ML estimates for known or invented materials

ML-r2SCAN shifted to the HSE06 gap gives Co8Gd2Ba2O13 (#8) a coefficient of direct absorption for 589 nm light of 0 per μm.
ML-r2SCAN+rVV10 shifted to the HSE06 gap predicts that NbFr5O4F2 (#38) has a coefficient of direct absorption for 589 nm light of 0 per μm.
ML-r2SCAN+rVV10 shifted to the HSE06 gap predicts that SnGdCsCl6 (#5) has a coefficient of direct absorption for 589 nm light of 0 per μm.
ML-r2SCAN+rVV10 shifted to the HSE06 gap gives C6H4Cl2MnSb2 (#14) a coefficient of direct absorption for 589 nm light of 0 per μm.
ML-r2SCAN+U shifted to the HSE06 gap predicts that Ba6Tl3Fe5Mo2O23 (P-1) has a coefficient of direct absorption for 589 nm light of 5 per μm.
ML-r2SCAN shifted to the HSE06 gap gives NaSrBr3O9 (#2) a coefficient of direct absorption for 589 nm light of 0 per μm.
ML-r2SCAN shifted to the HSE06 gap gives HoBrF2 (#63) a coefficient of direct absorption for 589 nm light of 0 per μm.
ML-r2SCAN+rVV10 shifted to the HSE06 gap gives Bi3Cd3Rb3Cl7F11 (#82) a coefficient of direct absorption for 589 nm light of 0 per μm.
ML-r2SCAN+rVV10 shifted to the HSE06 gap predicts that SnN2Se2 (#12) has a coefficient of direct absorption for 589 nm light of 2 per μm.
ML-r2SCAN+rVV10 shifted to the HSE06 gap gives CdCaRb2K2Br8 (#2) a coefficient of direct absorption for 589 nm light of 0 per μm.
ML-r2SCAN+rVV10 shifted to the HSE06 gap predicts that Sn2Mg3Th4K6Se18 (#7) has a coefficient of direct absorption for 589 nm light of 0 per μm.
ML-r2SCAN+rVV10 shifted to the HSE06 gap gives C14H10FNO2 (#2) a coefficient of direct absorption for 589 nm light of 0 per μm.
ML-r2SCAN shifted to the HSE06 gap gives Sr2ZnMoN4 (Pmmn) a coefficient of direct absorption for 589 nm light of 0 per μm.
ML-r2SCAN+rVV10 shifted to the HSE06 gap gives Pb2Rb2CsBr7 (#12) a coefficient of direct absorption for 589 nm light of 0 per μm.
ML-r2SCAN+rVV10 shifted to the HSE06 gap predicts that C8H11I2N3O4 (#2) has a coefficient of direct absorption for 589 nm light of 0 per μm.
ML-r2SCAN+rVV10 shifted to the HSE06 gap predicts that Al2Na6AsP10 (#2) has a coefficient of direct absorption for 589 nm light of 5 per μm.
ML-r2SCAN shifted to the HSE06 gap gives PbSr4O5 (#79) a coefficient of direct absorption for 589 nm light of 0 per μm.
ML-r2SCAN shifted to the HSE06 gap gives Ni2BaS3 (#92) a coefficient of direct absorption for 589 nm light of 0 per μm.
ML-r2SCAN shifted to the HSE06 gap predicts that Ca6GdMg3Au6O24 (P21) has a coefficient of direct absorption for 589 nm light of 5 per μm.
ML-r2SCAN+rVV10 shifted to the HSE06 gap predicts that Hf3Ba6Te12S (#2) has a coefficient of direct absorption for 589 nm light of 12 per μm.
ML-r2SCAN shifted to the HSE06 gap gives Sn3PrSr3As11 (#33) a coefficient of direct absorption for 589 nm light of 23 per μm.
ML-r2SCAN+rVV10 shifted to the HSE06 gap predicts that C6Cl7O3F (P1) has a coefficient of direct absorption for 589 nm light of 0 per μm.
ML-r2SCAN+U+rVV10 shifted to the HSE06 gap predicts that RuNa3Cl7 (#14) has a coefficient of direct absorption for 589 nm light of 1 per μm.
ML-r2SCAN shifted to the HSE06 gap gives PtLaO3 (#12) a coefficient of direct absorption for 589 nm light of 0 per μm.
ML-r2SCAN+U shifted to the HSE06 gap gives Mo2V2Tl2Fr4F21 (#2) a coefficient of direct absorption for 589 nm light of 0 per μm.
ML-r2SCAN+rVV10 shifted to the HSE06 gap predicts that Sn4H8Sr4MoP2O4Zn (#152) has a coefficient of direct absorption for 589 nm light of 6 per μm.
ML-r2SCAN shifted to the HSE06 gap predicts that Cu2Cd4Ge3S9 (#142) has a coefficient of direct absorption for 589 nm light of 1 per μm.
ML-r2SCAN+rVV10 shifted to the HSE06 gap predicts that S12H12B2Sn4 (#14) has a coefficient of direct absorption for 589 nm light of 0 per μm.
ML-r2SCAN+U+rVV10 shifted to the HSE06 gap predicts that MnHI3 (#2) has a coefficient of direct absorption for 589 nm light of 0 per μm.
ML-r2SCAN+rVV10 shifted to the HSE06 gap gives Rb2SeOF4 (#63) a coefficient of direct absorption for 589 nm light of 0 per μm.
ML-r2SCAN+rVV10 shifted to the HSE06 gap gives CsLi2Br3 (#115) a coefficient of direct absorption for 589 nm light of 0 per μm.
ML-r2SCAN+U shifted to the HSE06 gap predicts that Cr2TlAcSe4O4 (#15) has a coefficient of direct absorption for 589 nm light of 8 per μm.